Surrogate-model predictions

When Cl on N's site next to O on N's site in wurtzite AlN in P63mc is calculated with ML-HSE (remark: shallow levels aren't counted), the (1−/1+) charge transition level above the VBM is 5.2 eV. We ran surrogate HSE on the complex formed by a F interstitial defect and a K interstitial defect (F_{i}–K_{i}) in alpha-quartz SiO2 in P3_221, No. 154 (remark: shallow levels aren't counted) and found that its (2−/0) charge transition level above the VBM is 7.41 eV. When the complex formed by Na on the Ga site and a Ni interstitial defect (Na_{Ga}–Ni_{i}) in GaN is calculated with estimated HSE (remark: shallow levels aren't counted), the (2−/1−) charge transition level above the VBM is 3.01 eV. We ran surrogate HSE on the complex formed by a Cr interstitial defect and an O interstitial defect (Cr_{i}–O_{i}) in GaAs (remark: shallow levels aren't counted) and found that its (0/1+) charge transition level above the VBM is 0.97 eV.